Machine-learning estimates, not calculations

formula	symmetry	system	theory	remark	result
rhombohedral LaAlO3	R-3c	Hf_Al-Li_Al pair	ML-predicted HSE06	shallow levels aren't counted	transition level above valence band (+2/+1) 0.35 eV
tetragonal SrTiO3	I4/mcm	empty Ti lattice site and an interstitial C atom on neighbouring sites	surrogate HSE06	shallow levels aren't counted	transition level above valence band (0/-2) 2.52 eV